Surrogate-model predictions

tungsten carbide (10-10) on top of tantalum nitride (10-10) (P-6m2)
functional: surrogate r²SCAN+rVV10
interfacial work of separation: 3.2 J m⁻²

PdCoO2 (0001) on top of hexagonal cadmium selenide (11-20)
functional: surrogate r²SCAN+rVV10
remark: this method failed a lab check: work of separation
interfacial work of separation: 2.1 J m⁻²